{"compound": "orthorhombic Sr₃In₂P₄", "space_group": "Pnnm", "system": "N substituting for In, in the growth that favours it most", "method": "ML-r2SCAN+rVV10 with HSE06 band edges", "remark": "further charges may be stable", "formation energy with Fermi level in mid gap [eV]": 2.90}